# Approximate values from a learned model for possibly hypothetical materials (not simulated directly)

Formula & Symmetry & Functional & Elastic stiffness C44 [GPa] \\
\hline
TaPaGa$_2$Ca$_4$O$_{12}$ & P$\bar{1}$ & ML-DFT-r2SCAN & 87 \\
K$_3$NiSr$_4$ & Pmm2 & ML-DFT-r2SCAN & 3 \\
Ba2MgAu4Zr3 & P-4m2 & ML-DFT-r2SCAN & 23 \\
ZrPbP$_2$O$_8$ & C2/m & ML-DFT-r2SCAN & 44 \\
InTiN2 & R-3m & ML-DFT-r2SCAN & 93 \\
TiNb6Au & Amm2 & ML-DFT-r2SCAN & 44 \\
SnAgLa & P2/c & ML-DFT-r2SCAN & 39 \\
ordered Sr$_{0.5}$Ca$_{0.5}$Mg & Fm$\bar{3}$m & ML-DFT-r2SCAN & 24 \\
Rh$_2$ZnHf & P4/mmm & ML-DFT-r2SCAN & 104 \\
V$_8$ZnO$_{20}$ & Pm & ML-r²SCAN+U+rVV10 & 29 \\
ordered NiMoAs$_{0.5}$P$_{0.5}$ & Amm2 & ML-DFT-r2SCAN & 94 \\
C$_{32}$H$_{30}$CoN$_2$O$_{10}$ & P$\bar{1}$ & ML-r²SCAN+rVV10 & 10 \\
InPdNiSc & F$\bar{4}$3m & ML-DFT-r2SCAN & 68 \\
HfRhGa & P$\bar{6}$2m & ML-DFT-r2SCAN & 84 \\
Zr$_6$Mn$_5$SiBi$_2$P$_4$ & P$\bar{6}$2m & ML-DFT-r2SCAN & 79 \\
MoBi$_2$CaO$_6$ & R3 & ML-DFT-r2SCAN & 22 \\
Ga$_3$Sr$_2$Ge & Pmm2 & ML-DFT-r2SCAN & 36 \\
K3Rb2In4Se10 & P63/mmc & ML-r²SCAN+rVV10 & 10 \\
La$_2$Si$_4$Pt$_5$ & Fmmm & ML-DFT-r2SCAN & 50 \\
Mg$_4$PtSi$_3$ & P4/mmm & ML-DFT-r2SCAN & 40 \\
SrNd2Al2O7 & I4/mmm & ML-r²SCAN+rVV10 & 113 \\
Rb₂LiGd₃S₁₂ & P4/nbm & ML-DFT-r2SCAN & 21 \\
GaMg$_2$BaO$_4$F & I4/mcm & ML-DFT-r2SCAN & 68 \\
Rh$_6$Ga$_7$MnLa$_3$ & C2/m & ML-DFT-r2SCAN & 47 \\